Estimated by a model fitted to DFT

{"compound": "MgV₂O₆(001) covered by BaAgSb(0001)", "method": "surrogate r2SCAN+rVV10", "work of separation [J/m²]": 0.48}
{"compound": "Ni(001)/Mo-terminated MoB₂(0001) (rhombohedral MoB₂ type) interface", "method": "surrogate r2SCAN+rVV10", "remark": "this method has passed no lab check, and failed one on pairs that react", "work of separation [J/m²]": 5.13}